Estimates, from a fitted model

# ML-estimated band gap [electron-volts]; ML-estimated melting point [K]
Sr3In2(PO4)4 = 4.35 1635
Cu2.25Ag0.75O4 = 0.98 1009
Ba4AlTiS8Ag = 1.98 1469
EuB(SbO4)2 = 3.00 1492
Bi0.45Sb0.55SeI = 1.44 763
LiNb3(SbO3)4 = 2.87 1289
Fe(BrO3)3 = 2.47 577
CsPb2Cl2Br3 = 3.96 730
CdB2S6 = 2.83 892
Sb0.03Bi0.97Cr3B4O12 = 2.84 1671
CaBi0.25Ho0.75ClO2 = 4.06 1720
In4.8Al0.2S5Cl = 1.66 1046
TmV0.75P0.25O4 = 3.68 1916
Sb5FO7 = 3.28 935
In8S5.69Te9.31 = 1.20 982
Zn0.76Sn0.24S = 2.16 1245
Zn2PbO4 = 2.12 1455
Nd4Gd2Ti2W4O25 = 3.62 1903
Si0.95Hg0.05 = 0.84 1300
KFeSe4 = 1.21 825
KPSO2 = 4.62 664
Rb0.8Cs0.2AsPbS4 = 2.03 801
Co0.1Pd0.9SeO3 = 2.40 831
CrBi5Au2O12 = 1.94 1144